## CuMn₂S₄ (space group #12)
ML-hybrid DFT (HSE06) results
estimated band gap E_g: 0.00 eV